These calculated values have been blurred a little, so none is exact

With approximate r2SCAN meta-GGA, we obtain for interstitial Fe (Feᵢ) diffusion in diamond-cubic elemental silicon [Fd-3m] (q=+1, unpaired electrons: 3) (remark: The lowest form's or the saddle's largest moves, in the smaller cell and then in HSE06, add up to over 0.8 Å, so HSE06's value is less sure) a migration energy (E_m) for three-dimensional transport of 0.16 eV.